## orthorhombic Cu₂GeTe₃(010)/cubic YNiBi(110) Schottky contact
ML-r²SCAN+rVV10 with HSE06 band edges results
remark: this method failed a lab check
Schottky barrier height for electrons: 0.28 eV